| Crystal | Method | Remark | Energy of formation [eV/atom] |
|---|---|---|---|
| amorphous Fe₄₃Ni₃₇Hf₂₀ | ML-r2SCAN meta-GGA | a learned potential made the glass | -0.09 |